Machine-learning estimates, not calculations

ML-r2SCAN meta-GGA run on 3C-SiC, vacancy-mediated tin diffusion on the silicon sublattice, net charge 0 finished: migration barrier = 5.62 eV